Predictions of a model fitted to DFT for real and hypothetical materials

[ML-r2SCAN+rVV10 with HSE06 band edges] 1T-PtTe2 (0001) contact to tetragonal AlInAs2 (100) [zincblende (110)] (remark: this method failed a lab check): n-SBH = 0.7 eV
[ML-r2SCAN+rVV10 with HSE06 band edges] fcc Au (100) contact to cubic CdSe (100) (remark: this method failed a lab check): n-SBH = 0.4 eV
[ML-r2SCAN+rVV10 with HSE06 band edges] orthorhombic Nb2B3 (010) contact to rhombohedral Ba3Nb2O8 (01-12) (remark: this method failed a lab check): n-SBH = 1.6 eV
[ML-r2SCAN+rVV10 with HSE06 band edges] perovskite Ti3AlC (110) contact to orthorhombic AlGaN2 (010) [wurtzite (10-10)] (remark: this method failed a lab check): n-SBH = 1.6 eV
[ML-r2SCAN+rVV10 with HSE06 band edges] Fm-3m Rh(100) on R3c BiAlO3(11-20) (remark: this method failed a lab check): n-SBH = 1.4 eV
[ML-r2SCAN+rVV10 with HSE06 band edges] P63/mmc Ti2AlN(0001) on Pbam PbZrO3(001) (remark: this method failed a lab check): n-SBH = 0.2 eV
[ML-r2SCAN+rVV10 with HSE06 band edges] Pm-3m ThTe(100) on P-3m1 ThCu2P2(0001) (remark: this method failed a lab check): n-SBH = -0.1 eV
[ML-r2SCAN+rVV10 with HSE06 band edges] tetragonal Zr3Te (110) contact to orthorhombic SiSe2 (110) (remark: this method failed a lab check): n-SBH = 0.9 eV
[ML-r2SCAN+rVV10 with HSE06 band edges] orthorhombic HfSi (001) contact to orthorhombic Sc2Te3 (001) (remark: this method failed a lab check): n-SBH = 0.2 eV
[ML-r2SCAN+rVV10 with HSE06 band edges] NaTl-type LiGa (111) contact to perovskite YScO3 (110) (remark: this method failed a lab check): n-SBH = 2.5 eV
[ML-r2SCAN+rVV10 with HSE06 band edges] cubic SrMg (100) contact to tetragonal ZnGeP2 (101) (remark: this method failed a lab check): n-SBH = 0.8 eV
[ML-r2SCAN+rVV10 with HSE06 band edges] P63/mmc Mg(0001) on I4/mcm SrS2(001) (remark: this method failed a lab check): n-SBH = 1.3 eV
[ML-r2SCAN+rVV10 with HSE06 band edges] hexagonal HfB2 (10-11) contact to rhombohedral MoS2 (0001) (remark: this method failed a lab check): n-SBH = 0.5 eV
[ML-r2SCAN+rVV10 with HSE06 band edges] orthorhombic HfSi (110) contact to rock-salt MgO (100) (remark: this method failed a lab check): n-SBH = 2.7 eV
[ML-r2SCAN+rVV10 with HSE06 band edges] tetragonal HfSiS (001) contact to cubic Mg2Ge (111) (remark: this method failed a lab check): n-SBH = 0.6 eV
[ML-r2SCAN+rVV10 with HSE06 band edges] P4132 Ta3Al2C(100) on P63mc AlN(10-10) (remark: this method failed a lab check): n-SBH = 2.5 eV